Properties predicted by machine learning (not calculations):

At the ML-r2SCAN+rVV10 with HSE06 band edges level, P4/mmm FePt(001) on Fm-3m ScN(100) (remark: this method failed a lab check) shows a Schottky barrier to the conduction band of 0.04 eV.

According to ML-r2SCAN+rVV10 with HSE06 band edges, monoclinic In2Ge2O7(110) with a tetragonal TiH2(101) overlayer (remark: this method failed a lab check) has a Schottky barrier to the conduction band of -0.02 eV.

According to ML-r2SCAN+rVV10 with HSE06 band edges, cubic ZnS(110) with a cubic MgCu2(111) overlayer (remark: this method failed a lab check) has a Schottky barrier to the conduction band of 1.25 eV.

According to ML-r2SCAN+rVV10 with HSE06 band edges, orthorhombic Sb2S3(100) with an orthorhombic CoGe2(111) overlayer (remark: this method failed a lab check) has a Schottky barrier to the conduction band of 0.60 eV.

According to ML-r2SCAN+rVV10 with HSE06 band edges, tetragonal LaCuOSe(101) with a trigonal Ti6O(0001) overlayer (remark: this method failed a lab check) has a Schottky barrier to the conduction band of 0.91 eV.

According to ML-r2SCAN+rVV10 with HSE06 band edges, tetragonal SrWO4(001) with a rhombohedral SrSn2As2(0001) overlayer (remark: this method failed a lab check) has a Schottky barrier to the conduction band of 1.30 eV.

At the ML-r2SCAN+rVV10 with HSE06 band edges level, cubic SnF3(100) with a cubic TiIr3(100) overlayer (remark: this method failed a lab check) shows a Schottky barrier to the conduction band of 1.33 eV.

At the ML-r2SCAN+rVV10 with HSE06 band edges level, monoclinic ZrO2(11-1) with a rhombohedral Zr3O(0001) overlayer (remark: this method failed a lab check) shows a Schottky barrier to the conduction band of 0.88 eV.